ML-r2SCAN predicts that the neodymium palladium silicide NdPdSi2 (space group P-3, no. 147) has a formation energy of -0.87 eV/atom.

ML-r2SCAN+rVV10 predicts that MgIn2O4 (space group P-42m) has a hole mass of 2.81 m_e.